Within ML-r2SCAN+rVV10, quasi-harmonic to first order, K2LiInAs2 [Ibam] is found to have an average linear CTE at 300 K (r2SCAN) of 22.6 10⁻⁶/K.
Within ML-r2SCAN+rVV10 with HSE06 band edges, Th(111) (Fm-3m) on top of MgAl2O4(110) (Fd-3m) (remark: this method failed a lab check) is found to have a Schottky barrier to the conduction band of 2.52 eV.
Within ML-r2SCAN with HSE06 band edges, RhIn on ZnSe(001) (remark: this method failed a lab check) is found to have a Schottky barrier to the conduction band of 1.12 eV.
Within ML-r2SCAN with HSE06's shift, amorphous Ga26Se74 (remark: a learned potential made the glass; this method failed a lab check) is found to have a predicted Tauc gap of 1.38 eV.